Machine-learning estimates, not calculations

| crystal | space group | case | method | remark | result |
|---|---|---|---|---|---|
| sapphire (aluminum oxide) | - | Mn_i–La_Al | ML-estimated HSE06 hybrid DFT | shallow levels aren't counted | (+/2+) CTL above the VBM 3.51 eV |
| ZnTe (zinc telluride) | F-43m | Ta_Zn–Si_Zn | surrogate HSE06 hybrid DFT | - | E_bind (positive means attraction) for neutral pair from neutral constituents 0.36 eV |
| ceria (cerium dioxide) | Fm-3m | Sb_Ce–Cd_Ce | surrogate HSE06 hybrid DFT | shallow levels aren't counted | (0/+) CTL above the VBM 0.89 eV |
| bixbyite indium(III) oxide | Ia-3 | Cu_i–W_In | ML-HSE06 hybrid DFT | shallow levels aren't counted | (4+/5+) CTL above the VBM 0.52 eV |
| HfSiO4 | I41/amd | interstitial Co next to interstitial H | ML-predicted HSE06 hybrid DFT | shallow levels aren't counted | (-/0) CTL above the VBM 6.14 eV |
| monoclinic hafnia | - | Si_O–Lu_Hf | ML-predicted HSE06 hybrid DFT | shallow levels aren't counted | (-/0) CTL above the VBM 3.22 eV |
| HfZrO4 (HZO) | Pc | W_Hf–Te_O, ordered alloy | ML-HSE06 hybrid DFT | - | E_bind (positive means attraction) for (Te_O-W_Hf)⁴⁻ from Te_O⁻ + W_Hf³⁻ 1.48 eV |
| wurtzite zinc oxide | - | Ta_Zn–N_O | ML-HSE06 hybrid DFT | - | E_bind (positive means attraction) for neutral pair from neutral constituents 2.43 eV |